- Sr2SbTe2Se2 (P1): ML-r2SCAN+rVV10 magnetic moment per atom 0.000 μB/atom
- Hf2N3Sn4Ti3 (Pm): ML-r2SCAN+rVV10 magnetic moment per atom 0.000 μB/atom
- AlSc4Ti (Cmmm): ML-r2SCAN magnetic moment per atom 0.001 μB/atom
- Ba2MgO6Rh (C2/m): ML-r2SCAN magnetic moment per atom 0.000 μB/atom
- ZrTa2WMoO13 (Pm): ML-r2SCAN magnetic moment per atom 0.000 μB/atom
- ordered SnTe0.5Se0.25S0.25 (P-6m2): ML-PBEsol magnetic moment per atom 0.000 μB/atom
- SrSc2Ge2 (Cmmm): ML-r2SCAN magnetic moment per atom 0.001 μB/atom
- As2Sr5Te2 (Pmc21): ML-r2SCAN magnetic moment per atom 0.000 μB/atom
- Pb2RhSbO8 (C2/m): ML-r2SCAN magnetic moment per atom 0.000 μB/atom
- Ni2O3Zn (Cmc21): ML-HSE06+D3 magnetic moment per atom 0.000 μB/atom
- Ir2ReTa (P42/mmc): ML-r2SCAN magnetic moment per atom 0.000 μB/atom
- AgSiSr2 (Cmce): ML-r2SCAN magnetic moment per atom 0.002 μB/atom